Compound & Space group & Method & ΔHf [eV/atom] \\
\hline
La3YW4B16 & Pm & ML-r2SCAN & -0.52 \\